| crystal | symmetry | theory | result |
|---|---|---|---|
| La₃In/AlGaN₂(000-1) metal-semiconductor junction | - | ML-r²SCAN | interface energy -0.31 J/m² |
| Gd₂Ru₃Al | #166 | ML-r²SCAN | shear modulus 41.0 GPa |
| NdCo2Ge2 | I4/mmm | ML-r²SCAN | formation energy -0.54 eV per atom |
| gallium in silver at 750 K | - | ML-r²SCAN | free energy of segregation to grain boundaries -0.19 eV |